N2H8PdI6 (Cm, #8) by ML-r2SCAN with spin–orbit coupling -> r2SCAN band gap with spin-orbit coupling 0.51 eV
Rh(001) on TaN(001) (rock salt structure) by ML-r2SCAN+rVV10 (remark: this method failed a lab check) -> contact angle θ 61 °
MgCr2Bi2Te3Ir5 (Cmc21, #36) by ML-r2SCAN meta-GGA -> total DOS at the Fermi energy calculated with SOC 0.404 per eV per atom
NiTe2O5 (Pbcn, #60) by ML-r2SCAN+U -> pressure derivative of the band gap -26 meV/GPa